## InxGa1−xAs (x = 0.4375)/AlxGa1−xP (x = 0.625) heterostructure on a (001) InP substrate
ML-HSE06 with spin–orbit coupling results
remark: this method failed a lab check
valence band offset of In0.4375Ga0.5625As with respect to Al0.625Ga0.375P: 0.40 eV

## Sr-Rh-Au compound Sr12RhAu6 (R-3, no. 148)
ML-r2SCAN results
free-carrier plasma frequency: 1.84 eV

## Ra(O2)5 (P4/mcc)
ML-r²SCAN+rVV10 results
hole effective mass m_h*: 3.5 m_0

## Ru-Bi compound RuBi4 (P4/nbm, no. 125)
ML-r2SCAN results
bulk modulus B_0: 58 GPa

## AsLaO4 (I41/amd, no. 141), V(O)⁰ defect, O-rich limit
ML-r2SCAN results
formation energy E_f: 2.84 eV

## amorphous Y0.9Si0.1O1.55 deposited on InAlAs2
ML-r²SCAN with hybrid band edges results
remark: a learned potential made the glass; this method failed a lab check
CBO (Y0.9Si0.1O1.55 relative to InAlAs2): 1.85 eV

## Al0.4375Ga0.5625As0.25P0.75/InxAl1−xAs (x = 0.125) heterostructure on a (001) GaAs substrate
ML-HSE06 with spin–orbit coupling results
remark: this method failed a lab check
valence band offset of Al0.4375Ga0.5625As0.25P0.75 with respect to In0.125Al0.875As: -0.04 eV

## a-Si0.49Zn0.3Te0.21
ML-r²SCAN+rVV10 results
remark: a learned potential made the glass
mass density ρ_m: 4.28 g/cm3

## HfZrSi3Ge(001) surface (I-4m2, no. 119)
ML-r2SCAN results
electron work function: 4.60 eV

## Ba5Sb4 (Cmce), Te on Sb's site
ML-r²SCAN+rVV10 with HSE06 band edges results
remark: further charges may be stable
ε(1+/0) − E_v: 0.38 eV

## amorphous La0.9Be0.1O1.45 deposited on ML tungsten diselenide
ML-r²SCAN with hybrid band edges results
remark: a learned potential made the glass; this method failed a lab check
CBO (La0.9Be0.1O1.45 relative to WSe2): 3.15 eV

## InxGa1−xAs (x = 0.5)/Hg0.375Zn0.3125Mg0.3125S0.875Te0.125 heterostructure on a (001) GaSb substrate
ML-HSE06 with spin–orbit coupling results
remark: this method failed a lab check
conduction band offset of Hg0.375Zn0.3125Mg0.3125S0.875Te0.125 with respect to In0.5Ga0.5As: 0.28 eV

## nickel diantimonide (010)/gallium arsenide (111)B, coincidence cell 3
ML-r²SCAN+rVV10 results
remark: this method failed a lab check
work per unit area to separate the interface into two free surfaces: 1.11 J/m^2

## bilayer RuOBr2
ML-r²SCAN+rVV10 results
remark: this method failed a lab check
energy per unit area required to separate the layers: 0.276 J/m^2

## Sn3As2W2O17 (Pbcn, no. 60)
an ML model of an optimally tuned hybrid with spin-orbit coupling results
predicted energy gap: 5.38 eV

## Mn8SnC4 (I4/m), (110) surface
ML-r2SCAN results
electron work function: 4.19 eV